- tetragonal BaNdCuO2(BO3) (P4bm), at a temperature of 300 K: ML-r2SCAN meta-GGA phonon thermal conductivity of the isotopically pure crystal 3.16 W/m-K
- orthorhombic ordered Mg0.8Cd0.2Se (Cmc2_1): ML-r2SCAN, quasi-harmonic to first order mean linear thermal expansion coefficient at 300 K from r2SCAN 5.5 ppm/°C